Estimates, from a fitted model

Columns: ML-estimated thermal conductivity λ [W/m·K]; ML-estimated linear thermal expansion coefficient [10⁻⁶/K]; ML-estimated Young's modulus [GPa]; ML-estimated characteristic Debye temperature [K]
RuSi0.2Ge0.8: 4.71, 10.0, 219, 392
Lu3O3Sb: 1.95, 11.9, 122, 278
I10La6Ru: 0.57, 23.4, 24.1, 127
Ir2Mo6O28Zr3: 2.66, 2.6, 82, 331
Fe2HfS5: 3.02, 13.0, 81, 293
Ce2GeO5: 2.99, 8.0, 130, 379
S6SbSc3: 1.63, 12.2, 75, 326
K1.9Na0.1Ga2B2O7: 2.64, 14.4, 65, 376